Machine-learning estimates, not calculations

According to ML-estimated HSE06, a complex of Be occupying one Hf site and an extra N atom between lattice sites at nearest-neighbour separation in ferroelectric orthorhombic HfO2 (remark: shallow levels aren't counted) has a transition level above valence band (+2/+1) of 1.37 eV.
At the ML-estimated HSE06 level, Cd on Al's site next to Y on Al's site in alpha-Al2O3 [R-3c] (remark: shallow levels aren't counted) shows a ε(0/-1) − E_V of 1.23 eV.